Approximate values: calculated results with some random noise added.

The predicted ΔEc (Cs2SnCl6 relative to InSe) for Cs2SnCl6(111)/InSe(0001) [P6_3/mmc], using approximate r2SCAN+rVV10 with HSE06 band edges, is 0.96 eV.
As for YInO3(11-20)/HfS2(0001), the ΔEc (YInO3 relative to HfS2) with approximate r2SCAN+rVV10 with HSE06 band edges comes out at about 1.8 eV.
Next is P63/mmc LiNbO2(0001) on R-3 ZnPdF6(0001), where approximate r2SCAN+rVV10 with HSE06 band edges puts the ΔEc (LiNbO2 relative to ZnPdF6) at 1.23 eV.
For R3m MoS2(0001) on Pnma YScO3(110), approximate r2SCAN+rVV10 with HSE06 band edges gives the ΔEc (MoS2 relative to YScO3) as about -4.25 eV.
In the approximate r2SCAN+rVV10 with HSE06 band edges description of KrF2(112)/PbZrO3(100), the ΔEc (KrF2 relative to PbZrO3) is about 0.17 eV.
If approximate r2SCAN+rVV10 with HSE06 band edges is used for P41212 SiO2(001) on Pnma Ba3GeO(010), the resulting ΔEc (SiO2 relative to Ba3GeO) is 0.75 eV.
For Rb2PtS2(001)/Ca2Ge(001), the ΔEc (Rb2PtS2 relative to Ca2Ge) expected from approximate r2SCAN+rVV10 with HSE06 band edges is -0.34 eV.
Density functional theory with approximate r2SCAN+rVV10 with HSE06 band edges puts the ΔEc (ScPtSb relative to ZrGeTe4) for ScPtSb(110)/ZrGeTe4(010) at about 0.3 eV.
For the ΔEc (OsAs2 relative to MgB7) of OsAs2(010)/MgB7(001), approximate r2SCAN+rVV10 with HSE06 band edges yields -0.42 eV.
Evaluating the ΔEc (SiC relative to Ga2Te5) for F-43m SiC(110) on I4/m Ga2Te5(100) with approximate r2SCAN+rVV10 with HSE06 band edges gives about 0.3 eV.
For the ΔEc (CaTa4O11 relative to GaN) for CaTa4O11(10-12)/hexagonal GaN(10-10), the approximate r2SCAN+rVV10 with HSE06 band edges value is about 0.4 eV.
